Task: estimate the ML-DFT (r2SCAN) result for amorphous SiO2/HfO2 with an oxide layer of 50% Ca and 50% Lu (remark: a learned potential made the glass; this method failed a lab check; the HfO2 is largely crystalline).
Answer: shift in threshold voltage -0.593 V

Task: estimate the ML-DFT (r2SCAN) result for the point defect V_O× in RuO (space group P6̄2m) (O-rich growth conditions).
Answer: E_form 3.00 eV